Estimated by a model fitted to DFT

| Crystal | Case | Functional | Remark | Transition level above valence band (-1/-2) [eV] |
|---|---|---|---|---|
| m-hafnium oxide | Nb–P complex (Nb_Hf–P_O) | ML-predicted DFT-HSE06 | shallow levels aren't counted | 4.77 |